# Machine-learning estimates for possibly hypothetical materials (not simulated directly)

We ran ML-GW (G₀W₀@r2SCAN) on WTl3F7 (space group R3m) and found that its estimated energy band gap is 2.84 eV.
When a neutral N vacancy in Ca4Zr6NiN11 (space group Pnma) (N-rich) is calculated with ML-r²SCAN, the formation energy E_f is 1.16 eV.
We ran ML-r²SCAN on the (01-15) surface of La3PdCu (space group R3) and found that its γ_surf is 0.85 J/m2.
We ran ML-r²SCAN on LaYO2Br2 (space group P4mm) and found that its high-frequency dielectric constant is 4.19.